Machine-learning estimates, not calculations

Compound, Method, Remark, Work of separation per unit area [J m-2]
Fm-3m Ag(100) on Cmcm BaPd(010), ML-predicted r2SCAN+rVV10, -, 1.17
Nb2AlC (0001) on KNbO3 (010), ML-predicted r2SCAN+rVV10, this method failed a lab check: work of separation, 2.18